Machine-learning estimates for known or invented materials (not calculations)

Compound; Theory; Remark; Separation work [J/m2]
Cmc21 Ca3Ti2O7(100) on P4/mmm MnIr(110); ML-r2SCAN+rVV10; this method failed a lab check; 1.7